# Output of a DFT surrogate for materials that may not exist (not simulated directly)

When CaMgFe4 (P-3m1) is calculated with ML-r2SCAN meta-GGA, the transport spin polarization is 60 %.
When Na3Sc9Co3BIr7 (C222_1) is calculated with ML-r2SCAN meta-GGA, the transport spin polarization is 14 %.
We ran ML-r2SCAN meta-GGA on V4Fe8Ga3Si (Pm-3m) and found that its transport spin polarization is 4 %.
We ran ML-r2SCAN meta-GGA on Ti2V2Pd (I4/mmm) and found that its transport spin polarization is 0 %.
We ran ML-r2SCAN meta-GGA on Cr4Mn2Ga3C3 (C2/c) and found that its transport spin polarization is 2 %.
When GdMn2 (Fd-3m) is calculated with ML-r2SCAN meta-GGA, the transport spin polarization is 9 %.
When BaAg2CrF8 (P2/m) is calculated with ML-r2SCAN+U, the transport spin polarization is 99 %.
When ThNiC2 (Pnma) is calculated with ML-r2SCAN meta-GGA, the transport spin polarization is 9 %.
When Pt2MnIn (I4/mmm) is calculated with ML-r2SCAN meta-GGA, the transport spin polarization is 40 %.
When KLu12Cu3Te5Se6 (Cm) is calculated with ML-r2SCAN+rVV10, the transport spin polarization is 2 %.
We ran ML-r2SCAN meta-GGA on CrNi7 (P4/mmm) and found that its transport spin polarization is 6 %.
When Ce4UO10 (I4/m) is calculated with ML-r2SCAN+U, the transport spin polarization is 100 %.